Machine-learning estimates, not calculations

Task: estimate the estimated r2SCAN+rVV10 result for BAs (110) deposited on Si2N2O (110).
Answer: work of separation 1.8 J/m²

Task: estimate the estimated r2SCAN+rVV10 result for LiPb (11-20) deposited on TiSi2 (021) [Cmcm].
Answer: work of separation 1.3 J/m²

Q: What does estimated r2SCAN+rVV10 give for HfN (100) deposited on Tb (0001)?
A: The work of separation is 2.6 J/m².

Task: estimate the estimated r2SCAN+rVV10 result for Pm-3m ErMg(111) on Pm-3m ThTe(111).
Answer: work of separation 2.4 J/m²